ML estimates (not simulated directly).

## orthorhombic YSi(001) on a rhombohedral RbNdSe2(10-14) substrate
ML-r2SCAN+rVV10 results
remark: this method failed a lab check
work of separation: 0.8 J/m²